Machine-learning estimates, not calculations

With estimated r2SCAN+rVV10, we obtain for Fm-3m Ag(111) on Pm-3m YbHg(111) a work of separation of 1.89 J/m².

Calculations on hexagonal Ta₂AlC(0001) covered by hexagonal Sm(0001) with estimated r2SCAN+rVV10 yield a work of separation of 3.56 J/m².

With estimated r2SCAN+rVV10, we obtain for tetragonal CoSn₂(101) covered by A15 Nb₃Te(110) a work of separation of 3.64 J/m².

Calculations on face-centered cubic Ag(111) covered by trigonal Ag₂F(101̄0) with estimated r2SCAN+rVV10 yield a work of separation of 1.47 J/m².

With estimated r2SCAN+rVV10, we obtain for cubic AgSbF₆(110) covered by cubic HfO₂(110) a work of separation of 0.79 J/m².

Calculations on rhombohedral KDyS₂(0001) covered by face-centered cubic Ag(100) with estimated r2SCAN+rVV10 (remark: this method failed a lab check: work of separation) yield a work of separation of 0.3 J/m².

Calculations on hexagonal Hf(101̄1) covered by rhombohedral Ni₃Se₂(101̄1) with estimated r2SCAN+rVV10 yield a work of separation of 3.42 J/m².

Calculations on Re(0001) on NbSi2(11−21) (C40 structure) with estimated r2SCAN+rVV10 (remark: this method has passed no lab check, and failed one on pairs that react) yield a work of separation of 4.77 J/m².